Read every value below as a machine-learned estimate of what the stated method would give, not as a calculation or measurement. Some random noise has been added.

Here the neutral-interstitial binding energy for an interstitial Cr atom added to the vacancy-centred ZnV cluster in germanium is given by ML-predicted HSE06 as 2.7 eV.
The full dissociation energy (cost of separating the cluster into a vacancy and individual dopants, all neutral) that ML-predicted HSE06 assigns to the vacancy-dopant cluster As2BV in Si is 4.0 eV.
For reference, the ML-predicted HSE06 pair binding strength (energy by which the neutral pair lies below its separate neutral constituents) for the nearest-neighbour pair of an extra Cu atom between lattice sites and Bi occupying one Ge site in SiGe, ordered as zinc blende (the real alloy is random) is 0.3 eV.
Checked the ML-predicted HSE06 stepwise interstitial binding energy for Si (Fd-3m) containing an interstitial H atom attached to a dopant-vacancy complex of composition N2V (remark: all defects neutral) and got 2.1 eV.
We report the ML-predicted HSE06 association energy (energy released on pairing, with all species neutral) for a substitutional Pt atom directly beside the Cr interstitial in germanium as 1.78 eV.
We report the ML-predicted HSE06 stepwise interstitial binding energy for an extra Ru atom between lattice sites added to a monovacancy with three Sb substituted in its first shell in germanium (remark: all defects neutral) as 2.6 eV.
The value we adopt for the ML-predicted HSE06 pairwise binding energy of a pair of adjacent defects in SiGe (F-43m) comprising an extra W atom between lattice sites and Ni substituting for Si (remark: all defects neutral) is 1.9 eV.
ML-predicted HSE06 predicts the sequential binding energy (energy with which the preformed neutral cluster holds one further neutral interstitial) for the complex formed when an interstitial N atom joins a cluster of four Ga substituted next to a vacancy in Ge (Fd-3m) to be 5.3 eV.
At the ML-predicted HSE06 level, the incremental interstitial binding energy for silicon containing Pd at an interstitial site attached to a complex of one vacancy and two Se on adjoining lattice sites (remark: all defects neutral) is 2.7 eV.
For the defect in Si made by adding a single W interstitial to a monovacancy with two Al substituted in its first shell, the neutral-interstitial binding energy at the ML-predicted HSE06 level of theory is 3.24 eV.
We report the ML-predicted HSE06 full dissociation energy (cost of separating the cluster into a vacancy and individual dopants, all neutral) for a vacancy whose nearest neighbours include one In and three Te in germanium as 7.6 eV.
According to ML-predicted HSE06, the association energy (energy released on pairing, with all species neutral) for interstitial Cr and the B-on-Si substitution side by side in SiGe (F-43m) equals 1.3 eV.
